Machine-learning estimates, not calculations

At the estimated r2SCAN+rVV10 level, NbSe₂ (0001)/Ta₃AlC₂ (0001) shows a work of separation of 2.37 J/m².
According to estimated r2SCAN+rVV10, Cu₃Au (100)/NaCl (100) (remark: this method failed a lab check: work of separation) has a work of separation of 0.45 J/m².
At the estimated r2SCAN+rVV10 level, Im-3m Nb(110) on Pbcm PbO(100) (remark: this method failed a lab check: work of separation) shows a work of separation of 0.9 J/m².
At the estimated r2SCAN+rVV10 level, AgGaSe₂ (103)/Ba₄Ta₂O₉ (0001) shows a work of separation of 0.72 J/m².
According to estimated r2SCAN+rVV10, bcc W (111)/hexagonal CdSe (0001)A (remark: this method failed a lab check: work of separation) has a work of separation of 2.21 J/m².
According to estimated r2SCAN+rVV10, Ta₂C (101̄0)/PdSe₂ (001) (remark: this method failed a lab check: work of separation) has a work of separation of 3.33 J/m².
At the estimated r2SCAN+rVV10 level, R-3m SrCeN2(10-14) on C2221 Y3TaO7(100) shows a work of separation of 1.44 J/m².
At the estimated r2SCAN+rVV10 level, P-6m2 MoP(10-11) on Pm-3m MgPd(110) shows a work of separation of 2.86 J/m².
According to estimated r2SCAN+rVV10, Cmcm NiB(010) on I4/m Hf5Te4(110) has a work of separation of 1.68 J/m².
According to estimated r2SCAN+rVV10, Nb (100)/MgGeN₂ (100) (remark: this method failed a lab check: work of separation) has a work of separation of 2.9 J/m².
According to estimated r2SCAN+rVV10, HfSi (110)/RbErO₂ (101̄4) (remark: this method failed a lab check: work of separation) has a work of separation of 1.19 J/m².
At the estimated r2SCAN+rVV10 level, Pm-3n V3Si(111) on I41md TaP(001) shows a work of separation of 5.21 J/m².